ML estimates for materials that may not exist

orthorhombic EuMgO3 (Pnma) by ML-r2SCAN+U → bulk modulus K 141 GPa
triclinic ScBi4IrO14 (P1) by ML-r2SCAN+rVV10 → bulk modulus K 100 GPa
orthorhombic SrAu2In4 (Cmmm) by ML-DFT (r2SCAN) → bulk modulus K 58 GPa
trigonal HfTiBiP (P312) by ML-DFT (r2SCAN) → bulk modulus K 114 GPa